{"formula": "Ca2(SeO4)F2", "sg": "C2/c", "xc": "ML-r2SCAN", "upper limit of the phonon spectrum [1/cm]": 925}
{"formula": "double perovskite Ca₃O₆Te", "xc": "ML-r2SCAN", "upper limit of the phonon spectrum [1/cm]": 747}